Estimates, from a fitted model

For each compound: ML-estimated atomic volume [Å^3]; ML-estimated energy of formation [eV/atom]; ML-estimated bulk modulus [GPa]; ML-estimated total thermal conductivity [W/(m K)]; ML-estimated hardness [GPa]
MnGeC6Se5N6O2 | 22, 0.00, 13, 2.30, 2.0
Pb$_9$Ni$_{13}$ | 16.4, -0.02, 100, 13.9, 3.8
Cs$_{2.97}$K$_{0.03}$Nb$_2$S$_{11}$ | 29, -1.0, 15, 0.91, 1.3
RbBaF$_3$ | 22, -3.6, 38, 1.89, 0.8
BaNi2 | 20, -0.06, 60, 11.0, 2.9
Tl2Sb0.2Pt0.8 | 24, -0.15, 65, 11.6, 1.9
YSr$_2$SbO$_6$ | 14.0, -3.0, 140, 3.14, 7.4
Nb$_2$Rb$_3$AsS$_{11}$ | 26, -0.9, 19, 0.89, 1.3
Ag13SO6 | 16.3, -0.25, 76, 0.86, 1.0
K2CuAs2WO10 | 14.9, -1.8, 47, 2.10, 3.9
AgAs2Y | 20, -0.8, 80, 17.6, 2.7
RhNa$_2$F$_6$ | 13.2, -2.3, 30, 2.40, 2.4
TlSi4O2F2 | 17.7, -1.7, 36, 2.77, 4.7
tetragonal Cu$_2$TaNdBa$_2$O$_8$ (No. 123) | 13.4, -2.7, 120, 2.58, 7.3
DyCu0.5V1.5 intermetallic | 18.7, -0.02, 90, 6.1, 3.8
SmRb$_3$P$_2$O$_8$ | 16.1, -2.9, 51, 1.23, 3.1